Estimated by a model fitted to DFT

compound	method	work of separation per unit area [J/m²]
full-Heusler Co2MnGe (110)/inverse perovskite Ti3InN (111) interface	ML-r2SCAN+rVV10	4.06